# Estimates from a network trained on simulations (not first-principles results)

[ML-r²SCAN] Al8FeCoSi2Pt4 [P4/mmm]: predicted band gap = 0.00 eV
[ML-r²SCAN+U and HSE06] manganotantalite (manganese tantalate): electronic permittivity = 4.47
[ML-r²SCAN with HSE06 band edges] Zn2Si2SbAs3 [C2], C on Sb's site, in the growth that favours it most (remark: further charges may be stable): formation energy with Fermi level in mid gap = 1.85 eV
[ML-r²SCAN+rVV10] trigonal Ti2HfTe6 [P-31m]: shear modulus = 20.1 GPa
[ML-r²SCAN] tetragonal RhTiHf2 [P4/mmm]: plasma frequency = 3.27 eV
[ML-r²SCAN+rVV10] orthorhombic In2CsBr3 [Cmcm]: mean electron mass = 0.42 m_e
[ML-r²SCAN] monoclinic Y3BiS6 [P2_1/m], neutral Bi vacancy (V_{Bi}), Bi-rich: defect formation energy = 3.28 eV
[ML-r²SCAN+rVV10] orthorhombic Ga2Tm3S(103) slab [Immm]: work function = 3.74 eV
[ML-HSE] orthorhombic ThMnSe3 [Cmcm], Nb at the Th position (Nb_{Th}) (remark: further charges may be stable): transition level above valence band (+1/0) = 0.41 eV
[ML-r²SCAN with HSE06's shift] a-Al22.2B10.5Ba9.2O58.2 (remark: a learned potential made the glass; this method failed a lab check): predicted Tauc gap = 5.90 eV
[ML-HSE06 with spin–orbit coupling] MgS0.75Te0.25/AlSb on InAs(001) (remark: this method failed a lab check): electron barrier from the first layer into the second = 0.28 eV
[ML-r²SCAN] orthorhombic RhPt2La3Ba [Pmmm]: predicted band gap = 0.00 eV
[ML-HSE06 with spin–orbit coupling] In0.1875Ga0.8125As0.3125Sb0.6875/InP heterojunction, (110) orientation, at the in-plane lattice constant of GaSb (remark: this method failed a lab check): electron barrier from the first layer into the second = -0.21 eV
[ML-r²SCAN+rVV10] orthorhombic Cu2K4Te2S [Pbcn]: energy of formation = -0.88 eV/atom
[ML-r²SCAN] tetragonal ErAsSe4 [I4_1/acd]: mean electron mass = 0.62 m_e
[ML-r²SCAN] rhombohedral Zr5SrBa4O15 [R-3m]: mean electron mass = 0.65 m_e
[ML-HSE06 with spin–orbit coupling] Al0.125Ga0.875As0.5625Sb0.4375/InAs0.1875P0.8125 on InP(001) (remark: this method failed a lab check): hole barrier from the first layer into the second = 0.62 eV
[ML-r²SCAN+rVV10] Pmmn Ag3Sn(001) on Cmcm Hf3AlN(001) (remark: this method failed a lab check): work of separation = 2.46 J/m²
[ML-r²SCAN] tetragonal NiPt2Ru5 [I4/mmm]: energy of formation = 0.06 eV/atom
[ML-r²SCAN with HSE06 band edges] NbPd3 on a 3C-SiC(110) substrate (remark: this method failed a lab check): electron barrier = 0.65 eV
[ML-GGA-PBEsol] tetragonal pentavanadium trisilicide(101) slab: work function = 4.32 eV
[ML-r²SCAN and r²SCAN+rVV10] orthorhombic thallous bromide: electronic permittivity = 5.38
[ML-r²SCAN with HSE06 band edges] tetragonal BiGaPt2Zr2 [I-42d], Sb at the Bi position (Sb_{Bi}) (remark: further charges may be stable): transition level above valence band (0/-1) = 1.20 eV
[ML-GGA-PBEsol] rhombohedral Ca7Sr2Ba3(20-25) slab [R3m]: work function = 2.61 eV